Approximate values from a learned model for real and hypothetical materials:

According to ML-r2SCAN+rVV10, amorphous Nb62Zr24B14 oxynitride with 91% N (remark: a learned potential made the glass) has a formation energy of -1.48 eV/atom. According to ML-r2SCAN+rVV10, a-In29.4Zn13.2O57.4 (remark: a learned potential made the glass) has a formation energy of -1.70 eV/atom. At the ML-r2SCAN+rVV10 level, a-HfCNH (atomic ratio Hf:C:N:H = 28:53:11:8, mass density 2.781 g cm⁻³) (remark: a learned potential made the glass) shows a formation energy of -0.30 eV/atom. According to ML-r2SCAN+rVV10, a-GaAsTe (atomic ratio Ga:As:Te = 7:15:78) (remark: a learned potential made the glass) has a formation energy of 0.06 eV/atom. According to ML-r2SCAN+rVV10, a-SiC2.957N0.391 (mass density 2.592 g cm⁻³) (remark: a learned potential made the glass) has a formation energy of 0.33 eV/atom. At the ML-r2SCAN+rVV10 level, a-Si21.9Ba12.1Zr5.1O50.5N10.4 (remark: a learned potential made the glass) shows a formation energy of -2.87 eV/atom. At the ML-r2SCAN+rVV10 level, a-GaSbTeSe (atomic ratio Ga:Sb:Te:Se = 30:22:19:29) (remark: a learned potential made the glass) shows a formation energy of -0.32 eV/atom. According to ML-r2SCAN+rVV10, amorphous Ti90Al10 oxide (remark: a learned potential made the glass) has a formation energy of -3.28 eV/atom. According to ML-r2SCAN+rVV10, a-BC (atomic ratio B:C = 39:61, mass density 2.838 g cm⁻³) (remark: a learned potential made the glass) has a formation energy of 0.48 eV/atom. At the ML-r2SCAN+rVV10 level, amorphous B54Si31Zr15 oxynitride with 20% N (remark: a learned potential made the glass) shows a formation energy of -2.43 eV/atom. According to ML-r2SCAN+rVV10, amorphous Nb$_{9}$Si$_{11}$Te$_{57}$Se$_{23}$ (at.%) (remark: a learned potential made the glass) has a formation energy of -0.14 eV/atom. At the ML-r2SCAN+rVV10 level, a-LaSbSe (atomic ratio La:Sb:Se = 37:34:29) (remark: a learned potential made the glass) shows a formation energy of -1.25 eV/atom. According to ML-r2SCAN+rVV10, a-Ta26.7Sc2.6O70.7 (remark: a learned potential made the glass) has a formation energy of -3.09 eV/atom. At the ML-r2SCAN+rVV10 level, a-HfS (atomic ratio Hf:S = 12:88) (remark: a learned potential made the glass) shows a formation energy of -0.32 eV/atom. According to ML-r2SCAN+rVV10, a-SiB0.431N0.293 (mass density 2.664 g cm⁻³) (remark: a learned potential made the glass) has a formation energy of -0.04 eV/atom. According to ML-r2SCAN+rVV10, a-Si23.4Ti7.4Y3O66.2 (remark: a learned potential made the glass) has a formation energy of -3.11 eV/atom. According to ML-r2SCAN meta-GGA, MgLa amorphous alloy (atomic ratio Mg:La = 52:48) (remark: a learned potential made the glass) has a formation energy of 0.01 eV/atom. At the ML-r2SCAN+rVV10 level, a-Ta21.2Al6.1Nb3O69.7 (remark: a learned potential made the glass) shows a formation energy of -3.03 eV/atom. According to ML-r2SCAN meta-GGA, MoWFe amorphous alloy (atomic ratio Mo:W:Fe = 61:23:16) (remark: a learned potential made the glass) has a formation energy of 0.37 eV/atom. According to ML-r2SCAN+rVV10, amorphous Fe50N40P10 oxide (remark: a learned potential made the glass) has a formation energy of -1.81 eV/atom. At the ML-r2SCAN+rVV10 level, a-GeTeSe (atomic ratio Ge:Te:Se = 20:24:56) (remark: a learned potential made the glass) shows a formation energy of -0.08 eV/atom. At the ML-r2SCAN+rVV10 level, a-WSiBH (atomic ratio W:Si:B:H = 19:48:6:27, mass density 2.419 g cm⁻³) (remark: a learned potential made the glass) shows a formation energy of 0.20 eV/atom. At the ML-r2SCAN+rVV10 level, amorphous Zn70Mg11As10Si9 oxide (remark: a learned potential made the glass) shows a formation energy of -1.90 eV/atom. At the ML-r2SCAN+rVV10 level, a-HfSnTeSe (atomic ratio Hf:Sn:Te:Se = 30:20:15:35) (remark: a learned potential made the glass) shows a formation energy of -0.80 eV/atom.